Machine-learning estimates

With ML-r²SCAN, we obtain for the (110) surface of Hf5ZrN4 (C2/m) a work function of 3.35 eV.

Calculations on monoclinic Ag7Hf8KF40 (Pc) with ML-HSE yield an electronic permittivity of 2.40.

Calculations on a film of zinc tungstate (010) (P2/c) on CaZn2P2 (10-11) (P-3m1) with ML-r2SCAN+rVV10 with HSE06 band edges yield a valence offset (film less substrate) of -3.76 eV.

Calculations on orthorhombic sodium zinc antimonide (NaZnSb) (Pnma) with ML-r2SCAN+rVV10 yield a hole mass of 0.320 m_e.

With ML-r2SCAN+rVV10, we obtain for a (100)-oriented orthorhombic InAs2Pd8Pt7 surface (C222_1) a work function of 5.05 eV.

With ML-r²SCAN, we obtain for a dilute La impurity in tetragonal silver (Ag) (I4/mmm) a heat of solution from its element of -0.20 eV.

Calculations on MnGa3 (I-4m2) with ML-r²SCAN (remark: without LO-TO splitting) yield a highest zone-center phonon frequency of 262 cm⁻¹.

Calculations on tetragonal Mn2V2N (P4/mmm) with ML-r²SCAN yield a predicted band gap of 0.00 eV.